# Approximate values from a learned model for materials that may not exist (not calculations)

formula & method & remark & work of separation [J/m²] \\
\hline
Li(110) deposited on Ni₂B(101) & ML-r²SCAN+rVV10 & this method failed a lab check & 2.68 \\